Neural-network predictions for known or invented materials (not first-principles results):

With ML-hybrid DFT (HSE06), we obtain for amorphous Al-La-Ti-Ge-O (cation ratio Al:La:Ti:Ge = 44:28:15:13) (remark: a learned potential made the glass) a predicted bandgap with tail states of 4.91 eV.

With ML-DFT (r2SCAN), we obtain for Al17P18H3 (space group Cm, no. 8) a m_e* of 0.57 mₑ.

Calculations on Fr2AgScSb2 (space group Ibam) with ML-DFT (r2SCAN) yield a r2SCAN-calculated ε_inf of 7.98.

Calculations on TaLi5O5 (space group C2/c, no. 15) with ML-DFT (r2SCAN) (remark: without LO-TO splitting) yield a highest Γ-point phonon frequency of 826 cm-1.

With ML-r2SCAN+U, we obtain for SrCu2F6 (space group P42/mnm) an effective hole mass of 9.9 mₑ.

Calculations on Hf2Nb4Al6As3C7 (space group P-4m2) with ML-DFT (r2SCAN) yield an E_form of -0.53 eV per atom.

Calculations on InRb2Sb2 (space group Pnma, no. 62) with ML-r2SCAN+rVV10 yield a m_e* of 0.73 mₑ.

With an ML model of a dielectric-dependent hybrid+SOC, we obtain for the β-(Al0.625Ga0.375)2O3/β-Al0.25In0.5Ga1.25O3 heterojunction on β-Al0.75In0.5Ga0.75O3(010) (remark: this method failed a lab check) a valence band offset (β-Al1.25Ga0.75O3 relative to β-Al0.25In0.5Ga1.25O3) of -0.16 eV.